## N dissolved in Cu at 400 K
ML-r2SCAN results
free energy of solute segregation to grain boundaries: -0.68 eV

## Li in Au at 850 K
ML-r2SCAN results
free energy of solute segregation to grain boundaries: -0.08 eV